Approximate values from a learned model:

| crystal | symmetry | case | theory | remark | result |
|---|---|---|---|---|---|
| MgMnP2S7 | C2 | (10-1) surface | ML-r2SCAN+rVV10 | - | surface energy 0.3 J/m2 |
| La2ErAl4InPt7 | P6/mmm | - | ML-r²SCAN | 4f levels left out | estimated band gap 0.0 eV |
| W₂CaO₇ | #14 | temperature: 300 | ML-r²SCAN | - | mean lattice thermal conductivity with one isotope of each element at 300 K by the Boltzmann equation in r2SCAN 1.1 W/(m K) |
| Zn4Cu2O7 | P21/c | (100) surface, from the bulk band edges | ML-r²SCAN | - | ionization energy 6.0 eV |
| Nb₅Se₄ (100)/Sb₂Se₃ (100) Schottky contact | - | - | ML-r2SCAN+rVV10 with HSE06 band edges | this method failed a lab check | electron barrier 0.2 eV |
| β-Al0.5In0.5GaO3/β-Al1.25In0.5Ga0.25O3 on β-Al0.25Ga1.75O3(001) | - | - | an ML model of a dielectric-dependent hybrid + SOC | this method failed a lab check | hole barrier from the first layer into the second 0.3 eV |
| Cu3ZnIn3 | Cmcm | - | ML-r²SCAN | - | phonon-limited resistivity at 300 K 9 μΩ cm |
| LaMg2GeSi | Cmmm | - | ML-r²SCAN | - | formation energy -0.6 eV/atom |
| GaCd₂AgS₄ | #121 | interstitial H atom, at the defect's most favorable μ limit | ML-r2SCAN with HSE06 band edges | further charges may be stable | formation energy with Fermi level in mid gap 1.1 eV |
| Al₂CuPdLa | #11 | - | ML-r²SCAN | - | formation energy -0.6 eV/atom |
| HgPbSe₂ | #12 | - | ML-PBEsol | - | shear modulus 14 GPa |
| Ni₂P on H-terminated diamond (110) | - | - | ML-r2SCAN with HSE06 band edges | this method failed a lab check | electron barrier 4.9 eV |
| CaSr₅Te₆ | #12 | (1 0 1̄) facet, from the bulk band edges | ML-HSE06 | - | ionization energy 4.9 eV |
| PdGeO₄ | #88 | - | ML-PBEsol | - | bulk modulus 167 GPa |
| VKP₂Se₆ | #1 | interstitial K diffusion, ion charge: 1, path: the easiest | ML-HSE06 on a learned potential's paths | - | migration barrier 0.4 eV |
| pyrochlore Ru₂Lu₂O₇ | - | - | ML-HSE06 | - | estimated band gap 1.6 eV |